crystal	symmetry	theory	ε_inf
TlSr2SbO6	Fm-3m	ML-HSE	4.2